Rough figures, taken from calculations and perturbed at random

{"compound": "CaF2", "space_group": "Fm-3m", "system": "La on Ca's site next to Y on Ca's site", "method": "approximate HSE06", "Eb for La_Ca⁰ + Y_Ca⁺ -> (La_Ca–Y_Ca)⁺ (isolated defects minus complex) [eV]": 0.09}
{"compound": "gallium nitride (GaN)", "system": "In dopant on a Ga site next to a Ga-site vacancy (InGa–VGa)", "method": "approximate HSE06", "remark": "In_Ga–v_Ga can rearrange into a lower defect", "Eb for In_Ga⁰ + V_Ga⁰ -> (In_Ga–V_Ga)⁰ (isolated defects minus complex) [eV]": -0.3}
{"compound": "gallium arsenide (GaAs)", "system": "B dopant on a Ga site next to a Li interstitial defect (B_Ga–Li_i)", "method": "approximate HSE06", "Eb for B_Ga⁰ + Li_i⁺ -> (B_Ga–Li_i)⁺ (isolated defects minus complex) [eV]": -0.13}
{"compound": "corundum (alumina)", "system": "Hf dopant on an Al site next to a Zr dopant on an Al site (HfAl–ZrAl)", "method": "approximate HSE06", "Eb for Hf_Al⁺ + Zr_Al⁰ -> (Hf_Al–Zr_Al)⁺ (isolated defects minus complex) [eV]": 0.43}